ML estimates for known or invented materials (not first-principles results):

Crystal	Symmetry	Functional	Shear modulus [GPa]
La₂ZrS₅	Pnma, no. 62	ML-r²SCAN+rVV10	42.9